Compound; Space group; Case; Theory; Remark; Result
strontium titanium oxide Sr₃Ti₂O₇; I4/mmm; Li substitutional on Sr; ML-DD-RSH-CAM; further charges may be stable; (0/-) level relative to the valence band maximum 1.54 eV
potassium strontium niobium oxide K₃Sr₂NbO₆; C2/m; -; ML-DFT (r2SCAN); -; ε∞ (r2SCAN) 3.40